| Formula | Symmetry | Method | Poisson's coefficient ν |
|---|---|---|---|
| AuIr2Mg | Fm-3m | ML-DFT (r2SCAN) | 0.332 |